Estimates, from a fitted model

# ML-estimated volume per atom V₀ [Å^3]; ML-estimated thermal conductivity [W/(m K)]; ML-estimated Debye characteristic temperature [K]
Cs2KPtO4 | 21 1.18 183
AsH12C4Br | 11.2 2.08 224
RbNaNd2Mo4O16 | 14.6 2.19 317
Ba2Al6Ge4Se5S2 | 25 1.77 249
Rb4Zn3F10 (Cmce) | 15.5 2.31 327
GdNi4.5Pt0.5 (P6/mmm) | 13.9 29.6 349
Au2PbAs2 (Cmcm) | 22 16.5 153
CaNbAsO2 | 15.7 2.79 352
V(OAg3)2 | 15.4 2.45 198
LaBi2BrO4 | 18.2 1.47 265
Ba0.85Co0.15ClF | 22 1.25 251
Al0.9In0.1As | 23 17.7 366
MgNiBi | 19.9 44.8 261
TbC0.1N0.9 | 15.1 6.0 435
Ge2Pd2Yb0.95Nd0.05 | 18.0 18.1 228
Rb2InH2Cl5O | 24 0.59 164